- VCoSi on Si(001), with segregated Y: ML-r²SCAN with HSE06 band edges (remark: this method failed a lab check) electron injection barrier 0.4 eV
- V3Pt on 4H-SiC(0001): ML-r²SCAN with HSE06 band edges (remark: this method failed a lab check) electron injection barrier 1.1 eV